Estimated by a model fitted to DFT

With surrogate r2SCAN+rVV10, we obtain for a film of hexagonal Hf (0001) on tetragonal SnO2 (101) (remark: this method failed a lab check: work of separation) a work per unit area to separate the interface into two free surfaces of 6.3 J/m^2.
Calculations on P63/mmc Ru(0001) on Fd-3m YNi2(111) with surrogate r2SCAN+rVV10 yield a work per unit area to separate the interface into two free surfaces of 3.82 J/m^2.
Calculations on C2/m In2Si2O7(010) on Fm-3m NaF(100) with surrogate r2SCAN+rVV10 yield a work per unit area to separate the interface into two free surfaces of 0.93 J/m^2.
With surrogate r2SCAN+rVV10, we obtain for a film of trigonal ZrTe2 (0001) on cubic GaAs (111)A (remark: this method failed a lab check: work of separation) a work per unit area to separate the interface into two free surfaces of 0.5 J/m^2.